{"compound": "Zr3MnPd12", "space_group": "P4/mmm", "method": "ML-DFT (r2SCAN)", "unscreened plasma energy of the conduction electrons [eV]": 3.26}